Neural-network predictions for materials that may not exist (not simulated directly)

Sc3Nb8Ga4Fe2Te2 (R-3m) by ML-DFT-r2SCAN -> unscreened plasma energy of free electrons 1.86 eV